# Surrogate-model predictions for possibly hypothetical materials (not calculations)

[ML-HSE06 + SOC] In0.8125Ga0.1875As0.625P0.375/In0.625Al0.0625Ga0.3125As on a (001) GaSb substrate (remark: this method failed a lab check): conduction band offset ΔEc (positive if lower in In0.8125Ga0.1875As0.625P0.375) = -0.08 eV
[ML-r2SCAN+D3] amorphous As26Sb14Se60 (remark: a learned potential made the glass): form. energy = -0.07 eV/atom
[ML-hybrid DFT (HSE06)] monteponite (cadmium monoxide), Li_i defect (remark: further charges may be stable): (+/0) CTL above the VBM = 0.82 eV
[ML-DFT (r2SCAN)] Rb2SiH5F (I4mm): effective mass of holes = 1.48 mₑ
[ML-r2SCAN+rVV10] Fd-3m HfW2(100) on Pm-3m SrTiO3(100) (remark: this method failed a lab check): interface separation energy = 3.31 J/m²
[ML-DFT (r2SCAN)] Na2Zr9C6O6 (C2/m): E_f = -2.00 eV/atom
[ML-r2SCAN+rVV10] melt-quenched amorphous Mg38.2P6.7O55.1 (remark: a learned potential made the glass): energy of formation from the elements = -2.88 eV/atom
[ML-DFT (r2SCAN)] cesium metatantalate (I23) (remark: without LO-TO splitting): top zone-centre optical mode = 897 cm⁻¹
[ML-r2SCAN+rVV10] amorphous Ga51Zr32Nb17 oxide (remark: a learned potential made the glass): elastic modulus (E) = 111 GPa
[ML-DFT (r2SCAN)] La2SnO2Se3 (Pnma) (remark: without LO-TO splitting): top zone-centre optical mode = 483 cm⁻¹
[ML-r2SCAN+rVV10] melt-quenched amorphous Si20.5B12.2Al3.2O64.1 (remark: a learned potential made the glass): elastic modulus (E) = 50.4 GPa
[ML-DFT (r2SCAN)] PtMg (P4/mmm), neutral V_Mg defect, Mg-rich: defect formation enthalpy ΔHf = 2.75 eV
[ML-r2SCAN+rVV10 with HSE06 band edges] cubic PbSe(100)/hexagonal ZnO(11-20) heterostructure, fit 2: valence band offset ΔEv (positive if lower in ZnO) = 2.04 eV
[ML-r2SCAN+rVV10 with HSE06 band edges] interface between Ir(111) and Hf-terminated orthorhombic perovskite-structured SrHfO3(010): Schottky barrier Φn = 3.07 eV
[ML-r2SCAN+rVV10] AsPd (I4/mmm): E_f = -0.19 eV/atom
[ML-r2SCAN+rVV10] Sr2CuZrS5 (Cmc21): plasma energy ħω_p = 1.56 eV
[ML-DFT (r2SCAN)] amorphous Si68Mg26B6 oxide (remark: a learned potential made the glass): static relative permittivity = 5.23
[ML-DFT (r2SCAN)] Y3Au7Sn3 (Fmmm), (010) surface: work function Φ = 4.33 eV
[ML-r2SCAN and r2SCAN+rVV10] Zn4Ag2Ge3Te9 (Cc): static εr = 14.9
[ML-r2SCAN+D3] amorphous Ge37As29Se18Te16 (remark: a learned potential made the glass): form. energy = 0.03 eV/atom
[ML-DFT (r2SCAN)] ScCo3Cu2 (Fm-3m): room-temperature resistivity = 18.4 μΩ cm
[ML-DFT (r2SCAN)] Mg3Pd on amorphous ZrO2 (remark: a learned potential made the glass): unrelaxed work of separation = 1.92 J/m²
[ML-DFT (r2SCAN)] AgY/a-SiO2 interface (remark: a learned potential made the glass; this method failed a lab check): effective workfunction Φ_eff = 3.27 eV
[ML-r2SCAN with HSE06 band edges] Ba2CaMoO6 (P21/c), Mo on Ca's site, in the growth that favours it most (remark: further charges may be stable): formation energy (EF = Eg/2) = -2.72 eV